Estimates for ideal, clean interfaces

According to surrogate r2SCAN+rVV10, L12 ScRh$_3$(110) on top of wurtz-stannite AgCd$_2$GaS$_4$(100) (remark: this method failed a lab check: work of separation) has a work of separation (WoS) of 2.3 J m⁻².
At the surrogate r2SCAN+rVV10 level, marcasite-type CuSe$_2$(101) on top of hexagonal NbAu$_2$(11$\bar{2}$0) shows a work of separation (WoS) of 2.1 J m⁻².
At the surrogate r2SCAN+rVV10 level, fluorite-type NiSi$_2$(111) on top of tetragonal Fe$_2$B(101) shows a work of separation (WoS) of 3.7 J m⁻².
At the surrogate r2SCAN+rVV10 level, cubic V$_3$Sn(110) on top of fcc Pb(110) shows a work of separation (WoS) of 3 J m⁻².
At the surrogate r2SCAN+rVV10 level, hexagonal Hf$_3$Al$_3$C$_5$(0001) on top of rhombohedral CaCO$_3$(0001) (remark: this method failed a lab check: work of separation) shows a work of separation (WoS) of 1.4 J m⁻².
According to surrogate r2SCAN+rVV10, rhombohedral NaYS$_2$(0001) on top of orthorhombic Rb$_2$P$_3$(111) has a work of separation (WoS) of 0.5 J m⁻².
At the surrogate r2SCAN+rVV10 level, fcc Pd(100) on top of rhombohedral RbHoS$_2$(0001) (remark: this method failed a lab check: work of separation) shows a work of separation (WoS) of 0.4 J m⁻².
At the surrogate r2SCAN+rVV10 level, tetragonal Fe$_2$B(101) on top of β-PbF$_2$(111) (remark: this method failed a lab check: work of separation) shows a work of separation (WoS) of 0.9 J m⁻².
At the surrogate r2SCAN+rVV10 level, monoclinic ZrTe$_3$(001) on top of CrB-type NiB(010) shows a work of separation (WoS) of 1.1 J m⁻².
According to surrogate r2SCAN+rVV10, tetragonal YSi$_2$(101) on top of L10 MnPt(110) has a work of separation (WoS) of 3.1 J m⁻².
According to surrogate r2SCAN+rVV10, hexagonal AlN(10$\bar{1}$0) on top of tetragonal LaCuOS(101) has a work of separation (WoS) of 1.3 J m⁻².
At the surrogate r2SCAN+rVV10 level, Cmcm ZrGe2(001) on Fm-3m RbI(100) (remark: this method failed a lab check: work of separation) shows a work of separation (WoS) of 0.4 J m⁻².